Approximate values from a learned model for materials that may not exist.

Co10Ti3O16 (R-3m)
functional: ML-DFT (r2SCAN)
magnon bandwidth: 73 meV

Li5CoF8 (No. 65)
functional: ML-r2SCAN+U
magnon bandwidth: 0.54 meV